Estimates, from a fitted model

For each compound: ML-estimated highest phonon frequency ω_max [cm⁻¹]; ML-estimated polycrystalline bulk modulus [gigapascals]
Ag0.7Ge0.3 = 180 93
O15 Sm2 W4 = 990 68
K2NaAl0.99Cr0.01F6 = 590 51
C1 Ge2 N4 = 2000 69
K1 S2 (I4/mmm) = 520 16.1
PrOF = 440 122
Hg3 Nb2 O7 = 820 74
Gd2 Mn1 O6 Zn1 = 650 177
TiFeBi0.73Sm0.27PbO6 = 720 103
Yb2Mn2S7 = 390 58
Zn4Sn2P2O13 = 1100 109
Bi1 O2 Pd1 = 620 92
Hf1 Lu1 O4 = 790 170
Li0.97Ni0.42Fe0.03Mn1.58O4 = 650 124
H1 K3 S1 = 760 19.8
Ag1 Na1 Te1 = 160 32.5
CrRuWO7 = 920 153
Cs1 Ge3 Nb1 O9 = 990 66
O12 Sm6 Te1 = 680 158
KBa2Pd2F13 = 620 35.2
FeInN2 = 670 145
Ca0.33Sr1.67CoO4 = 660 117
Ga3 Gd1 N4 O12 (R32) = 1300 60
Ca1 O13 Rb2 Si4 Y2 = 1100 80